Estimates, from a fitted model

ML-estimated ΔH_f [eV per atom]:
Bi0.5Na0.5Ti0.42Zr0.58O3 = -2.73
BaSe<sub>0.5</sub>Te<sub>0.5</sub> = -2.18
tellurium disulfide = 0.00
Nd<sub>2</sub>MnBr<sub>8</sub> = -1.94
Yb<sub>3</sub>BiSbAs<sub>3</sub> = -0.96
TlHgSbTe<sub>4</sub> = -0.17
CsKLaCuCl<sub>7</sub> = -2.09
FLuO = -4.18
HgPdPbF<sub>5</sub> = -1.73
Mn2.78Ni0.22Sn = -0.07
iron(II) hydride = 0.00
La<sub>13</sub>FeSi<sub>3</sub>O<sub>27</sub> = -3.59
C<sub>6</sub>Br<sub>6</sub> = 0.10
LiAlH<sub>2</sub>CO<sub>5</sub> = -2.07
Al<sub>3</sub>Ru<sub>2</sub> = -0.72
LaSi<sub>5</sub>H<sub>5</sub>C<sub>3</sub> = -0.19
Ti<sub>0.98</sub>Mo<sub>0.02</sub>B<sub>1.97</sub> = -1.09
Sr<sub>2</sub>V<sub>4</sub>CuMo<sub>3</sub>O<sub>22</sub> = -2.31
Gd<sub>5</sub>Mg<sub>24</sub> = -0.08
NaOPTc (R3m) = -1.28
NbSb = -0.38
tribasic sodium phosphate = -2.51
zinc hydride = 0.04
ZrRh<sub>2</sub>O<sub>5</sub> = -1.97
Sb<sub>3</sub>S<sub>4</sub> = -0.29
Eu<sub>5</sub>Si<sub>3</sub> (P4/ncc) = -0.67
Hf<sub>2</sub>O(AsO<sub>4</sub>)<sub>2</sub> (C2/m) = -2.61
P<sub>3</sub>Pd<sub>2</sub>Pt<sub>10</sub>Rh<sub>6</sub> = -0.26
NaH<sub>2</sub>ClO = -1.46
K<sub>2</sub>Si = -0.10
Hf<sub>3</sub>Ga<sub>2</sub> = -0.49
TcBi3S8 = -0.36